A fitted model's guesses for materials that may not exist (not first-principles results).

1. CaY₂Se₄ (P2/m, no. 10): ML-r2SCAN+rVV10 hole mass 0.7 m_e